# Output of a DFT surrogate for real and hypothetical materials

Au(111)/1L MoTe2 was studied in ML-r2SCAN+rVV10, where its unrelaxed work of adhesion equals 0.77 J/m2.
Within ML-r2SCAN+rVV10, neutral V(Bi) in BiSb in R3m (μ_Bi at the Bi-rich limit) is found to have a defect formation enthalpy ΔHf of 1.56 eV.